Every entry in this file is a machine-learned estimate of what the listed functional would return, not a calculated or measured result. Some random noise has been added.

Within ML-HSE06, the defect-defect binding energy for GaN with the Sn_Ga substitutional defect sitting right next to H on the N sublattice (remark: all defects neutral) comes to about 1.5 eV.
ML-HSE06 association energy (energy released on pairing, with all species neutral) for a complex of the C interstitial and Sb occupying one As site at nearest-neighbour separation in zinc-blende BAs: 0.3 eV.
With the ML-HSE06 functional, the binding energy (drop in energy from two distant neutral defects to one neutral pair) for the Li_i defect with a single Cu interstitial as its nearest neighbour in hexagonal La2O3 works out to 1.62 eV.
At the ML-HSE06 level, the defect-pair binding energy (all species neutral, positive for attraction) for As at a site normally held by B directly beside Si on the N sublattice in BN (F-43m) is 3.5 eV.
Our ML-HSE06 estimate of the pair dissociation energy (energy needed to split the neutral pair into isolated neutral defects) for Se occupying one O site with an interstitial Pd atom as its nearest neighbour in Sc2O3 (Ia-3) is about 1.03 eV.
The ML-HSE06 result for the binding energy (energy released when two neutral defects form a neutral pair) of the first-neighbour pair formed by one Na atom adsorbed on the sheet and one Sc atom adsorbed on the sheet in monolayer MoS2 is 1.3 eV.
In the case of the 1NN complex of Na at an interstitial site with a single Hf interstitial in bixbyite In2O3, the pairing energy (isolated neutral defects minus neutral pair, positive if bound) from ML-HSE06 is -0.8 eV.
The pair binding energy (neutral charge states, negative if unbound) that ML-HSE06 assigns to an extra O atom between lattice sites and the Ru-on-Ga substitution in adjacent positions in the GaSb lattice is about 0.6 eV.
